Machine-learning estimates for materials that may not exist

## Sc2GaPN4 [Pmn21]
ML-r2SCAN meta-GGA results
magnitude of the hydrostatic piezoelectric strain constant: 3.71 pC/N

## orthorhombic silver magnesium indium selenide AgMgInSe3 [C222_1]
ML-r2SCAN meta-GGA results
magnitude of the hydrostatic piezoelectric strain constant: 0.13 pC/N

## tetragonal Ca4BiPO [I4mm]
ML-r2SCAN+rVV10 and r2SCAN results
magnitude of the hydrostatic piezoelectric strain constant: 4.12 pC/N

## tetragonal Ga2Co4Ge3Se3 [I-42d]
ML-r2SCAN+rVV10 and r2SCAN results
magnitude of the hydrostatic piezoelectric strain constant: 0.18 pC/N

## tetragonal sodium manganese silicate [P4bm]
ML-r2SCAN+U and HSE06 results
magnitude of the hydrostatic piezoelectric strain constant: 1.47 pC/N

## orthorhombic La2Br4O13 [C222_1]
ML-r2SCAN meta-GGA results
magnitude of the hydrostatic piezoelectric strain constant: 0.14 pC/N

## Er2P4O13 [C2221]
ML-r2SCAN meta-GGA results
magnitude of the hydrostatic piezoelectric strain constant: 0.02 pC/N

## monoclinic Ra2VOF6 [Cc]
ML-r2SCAN+U and HSE06 results
magnitude of the hydrostatic piezoelectric strain constant: 4.27 pC/N

## Zn3GaInSe6 [R3]
ML-r2SCAN meta-GGA results
magnitude of the hydrostatic piezoelectric strain constant: 0.99 pC/N

## Ca4SnS5 [I4]
ML-r2SCAN+rVV10 and r2SCAN results
magnitude of the hydrostatic piezoelectric strain constant: 1.42 pC/N

## orthorhombic Mg2ZnSe2S [Cmc2_1]
ML-r2SCAN meta-GGA results
magnitude of the hydrostatic piezoelectric strain constant: 0.43 pC/N

## trigonal SrPtTeO6 [P312]
ML-r2SCAN meta-GGA results
magnitude of the hydrostatic piezoelectric strain constant: 0.00 pC/N

## triclinic CaInGaTe3S [P1]
ML-r2SCAN+rVV10 and r2SCAN results
magnitude of the hydrostatic piezoelectric strain constant: 5.77 pC/N

## orthorhombic HgAlON [Pmc2_1]
ML-r2SCAN meta-GGA results
magnitude of the hydrostatic piezoelectric strain constant: 2.48 pC/N

## orthorhombic bismuth niobate [Pnc2]
ML-r2SCAN meta-GGA results
magnitude of the hydrostatic piezoelectric strain constant: 20.66 pC/N

## monoclinic AgCd2GaSe2S2 [Cm]
ML-r2SCAN+rVV10 and r2SCAN results
magnitude of the hydrostatic piezoelectric strain constant: 1.83 pC/N

## cubic francium beryllium silver selenide Fr6Be5Ag4Se10 [I-43m]
ML-r2SCAN+rVV10 and r2SCAN results
magnitude of the hydrostatic piezoelectric strain constant: 0.10 pC/N

## rhombohedral scandium gallium sulfide ScGaS2 [R3m]
ML-r2SCAN meta-GGA results
magnitude of the hydrostatic piezoelectric strain constant: 18.69 pC/N

## rhombohedral radium yttrium oxide Ra3Y4O9 [R32]
ML-r2SCAN meta-GGA results
magnitude of the hydrostatic piezoelectric strain constant: 0.04 pC/N

## tetragonal Mg2Cd2Si4AsP7 [I-4]
ML-r2SCAN meta-GGA results
magnitude of the hydrostatic piezoelectric strain constant: 0.00 pC/N

## orthorhombic SbO(NO3) [Aem2]
ML-r2SCAN+rVV10 and r2SCAN results
magnitude of the hydrostatic piezoelectric strain constant: 16.18 pC/N

## MgCd2Te3 [I-4m2]
ML-r2SCAN+rVV10 and r2SCAN results
magnitude of the hydrostatic piezoelectric strain constant: 0.00 pC/N

## monoclinic TlSbP2O6 [P2_1]
ML-r2SCAN+rVV10 and r2SCAN results
magnitude of the hydrostatic piezoelectric strain constant: 8.21 pC/N

## rhombohedral bismuth magnesium sulfide BiMgS3 [R3]
ML-r2SCAN+U and HSE06 results
magnitude of the hydrostatic piezoelectric strain constant: 5.86 pC/N